# Properties predicted by machine learning (not simulated directly)

ML-r2SCAN+U+rVV10 predicts that Cs2AgCrI6 (Fm-3m) has a conduction-band effective mass of 0.63 m_e.
ML-r2SCAN+U gives PbMgO3 (R-3) a G-modulus of 65 GPa.
ML-r2SCAN+rVV10 with HSE06 band edges gives tetragonal CdSnAs2(101) on a monoclinic Lu2SiO5(11-1) substrate a ΔEv (film relative to the substrate) of 3.29 eV.
an ML model of a dielectric-dependent hybrid + SOC gives SrHfO3/KTaO3 on BiSc0.25Lu0.75O3(001) (remark: this method failed a lab check) a ΔEc (second layer relative to the first layer) of -2.43 eV.